These calculated values have been blurred a little, so none is exact

Task: estimate the approximate HSE06 result for the O_C-O_C pair in 4H-SiC.
Answer: energy of the 0/-1 transition below the conduction band bottom 0.12 eV

Q: What does approximate HSE06 give for the B_Mg-H_i complex in MgO (space group Fm-3m)?
A: The +2/0 ionization level above the VBM is 3.01 eV.

Task: estimate the approximate HSE06 result for O on As's site next to interstitial H in zinc-blende GaAs (space group F-43m) (remark: the host may rearrange around O_As(-1)).
Answer: binding energy at E_F = the conduction band's bottom 1 eV

Task: estimate the approximate HSE06 result for a complex of a N_O substitution and S at an O site in monoclinic HfO2 (remark: a level of N_O–S_O may be missing).
Answer: +1/-1 level, VBM-referenced 3.12 eV

Q: What does approximate r2SCAN give for the -2 state of substitutional Cd on the Ca sublattice diffusing with a Ca vacancy in CaF2 (space group Fm-3m) (fluorite-type)?
A: The migration barrier (in all three dimensions) is 2.5 eV.

Q: What does approximate HSE06 give for the 1NN complex of a vacant O site with an empty La lattice site in rhombohedral LaAlO3 (space group R-3c)?
A: The binding energy for all-neutral constituents is 8.22 eV.

Task: estimate the approximate HSE06 result for Pt atom at an interstitial site in the +2 charge state in YF3 (orthorhombic).
Answer: migration energy (along [0 1 0]) 1.44 eV

Task: estimate the approximate r2SCAN result for F_int in the -1 charge state in HfZrO4 (space group Pc) (ordered ferroelectric).
Answer: migration barrier (along [0 0 1]) 1.01 eV

Q: What does approximate HSE06 give for a Si atom occupying a Sb site next to Si in place of one Sb atom in zinc-blende GaSb (space group F-43m)?
A: The binding energy at E_F = mid-gap is -0.2 eV.

Task: estimate the approximate HSE06 result for a nearest-neighbor pair of substitutional phosphorus on the silicon sublattice and substitutional germanium on the silicon sublattice in β-Si3N4.
Answer: binding energy (positive if they attract) (between neutral defects) 0.26 eV

Q: What does approximate r2SCAN give for vacancy-mediated F diffusion in In2O3 (space group Ia-3) (bixbyite, on O's site, paired with a vacancy of O, charge +1) (remark: r2SCAN's barrier changed by -0.48 eV from the smaller supercell to the larger, so it may not be converged in the cell's size; The final single points moved r2SCAN's barrier by +0.17 eV, so it depends on the k-points, or on which electronic state a run finds; At the lowest form or the saddle a carrier is only weakly bound, and spreads over much of the supercell)?
A: The rate-limiting migration barrier (in all three dimensions) is 1.63 eV.

Q: What does approximate HSE06 give for the B_Si-P_Si pair in orthorhombic Si2N2O?
A: The charge transition level (0/-2) below the conduction band minimum is 1.57 eV.

Task: estimate the approximate HSE06 result for the nearest-neighbour configuration of Nb at a site normally held by Zr and Ca substituting for Zr in monoclinic ZrO2.
Answer: association energy for Ca_Zr(-2) + Nb_Zr(0) → Ca_Zr–Nb_Zr(-2) 0.1 eV

Q: What does approximate HSE06 give for the -1 state of N in interstitial configuration in WS2 (space group P63/mmc) (bulk 2H)?
A: The rate-limiting migration barrier (within the (0 0 1) plane) is 2.51 eV.

Q: What does approximate HSE06 give for Ge substituting for Y and the Ge_Y substitutional defect on neighbouring sites in cubic Y2O3 (remark: some electrons of Ge_Y–Ge_Y(-4) may be the host's own; the host may rearrange around Ge_Y–Ge_Y(-4))?
A: The ε(-2/-4) measured down from the conduction band edge is 0.76 eV.

Task: estimate the approximate HSE06 result for Hf on Al's site next to a vacancy of Al in α-Al2O3.
Answer: ε(+1/0) − E_V 0.63 eV

Task: estimate the approximate HSE06 result for diffusing P interstitials, q = +5 in GeO2 (rutile) (remark: r2SCAN's barrier changed by +0.40 eV from the smaller supercell to the larger, so it may not be converged in the cell's size).
Answer: hopping barrier for long-range diffusion (along [0 0 1]) 1.4 eV

Task: estimate the approximate HSE06 result for Ge occupying one Ga site with a single Li atom replacing Ga as its nearest neighbour in wurtzite GaN (space group P63mc).
Answer: pair binding energy at total charge -1 1.21 eV

Q: What does approximate HSE06 give for the nearest-neighbour configuration of one S atom in place of a host N atom and one Ge atom in place of a host Al atom in 2H-AlN?
A: The binding energy of the neutral pair is 2.57 eV.

Q: What does approximate HSE06 give for P on Si's site next to S on Si's site in diamond cubic Si (space group Fd-3m)?
A: The binding energy with pair and constituents neutral is 1.28 eV.

Q: What does approximate HSE06 give for a complex of a single Y atom replacing Ti and Y occupying one Ti site at nearest-neighbour separation in anatase TiO2?
A: The binding energy (positive if they attract) (Y_Ti(-1) + Y_Ti(-1) → Y_Ti–Y_Ti(-2)) is 0.24 eV.

Q: What does approximate HSE06 give for N on P's site next to O on P's site in zinc-blende GaP (space group F-43m)?
A: The transition level below conduction band (+1/0) is 1.18 eV.

Task: estimate the approximate HSE06 result for the 1NN complex of Al substituting for Ga with a single O vacancy in β-Ga2O3 (remark: Al_Ga–v_O(+2) has rearranged away from the named sites).
Answer: +2/0 level relative to the VBM 3 eV

Q: What does approximate r2SCAN give for In(Mo) diffusing via V(Mo) in Mo (space group Im-3m) (bcc)?
A: The migration energy (in all three dimensions) is 1.08 eV.

Task: estimate the approximate HSE06 result for one F atom in an interstitial position paired with Ge on the Si sublattice at nearest-neighbour distance in α-quartz SiO2 (remark: Ge_Si–F_i can rearrange into a lower defect; F_i can rearrange into a lower defect).
Answer: binding energy for all-neutral constituents 0.14 eV

Task: estimate the approximate HSE06 result for a nearest-neighbor pair of the Ga vacancy and Zn in place of one Ga atom in CuAu-type InGaAs2 (an ordered alloy) (remark: Zn_Ga–v_Ga(-2) is lower with its parts further apart; the host may rearrange around Zn_Ga–v_Ga(-2); Zn_Ga–v_Ga can rearrange into a lower defect; v_Ga can rearrange into a lower defect).
Answer: binding energy (Fermi level at the conduction band's bottom) -0.57 eV

Q: What does approximate HSE06 give for the V_Te-V_Zn complex in zinc-blende ZnTe (remark: v_Te can rearrange into a lower defect)?
A: The binding energy, neutral complex from neutral partners is 3.41 eV.

Task: estimate the approximate HSE06 result for Sr substituting for La in the first coordination shell of Sr at a site normally held by La in hexagonal La2O3 (remark: the host may rearrange around Sr_La–Sr_La(0)).
Answer: stabilization energy of the pair in Sr_La(0) + Sr_La(0) → Sr_La–Sr_La(0) 1.36 eV

Task: estimate the approximate HSE06 result for substitutional K on the Sn site with a single O vacancy as its nearest neighbour in tetragonal SnO (remark: at or just beyond a band edge in HSE06).
Answer: thermodynamic +1/-1 level above the valence band 0.58 eV

Task: estimate the approximate HSE06 result for substitutional Cl on the O sublattice next to a N atom occupying an O site in wurtzite ZnO (space group P63mc).
Answer: transition level above valence band (+1/0) 1.32 eV

Task: estimate the approximate HSE06 result for the O interstitial and a single P atom replacing Si on neighbouring sites in SiGe, ordered as zinc blende (the real alloy is random) (remark: P_Si–O_i(+1) can rearrange into a lower defect; P_Si(+1) can rearrange into a lower defect).
Answer: binding energy of the +1 complex -0.27 eV

Q: What does approximate r2SCAN give for O migration by the interstitial mechanism in Co (space group P63/mmc) (hcp)?
A: The activation energy for migration (within the (0 0 1) plane) is 0.41 eV.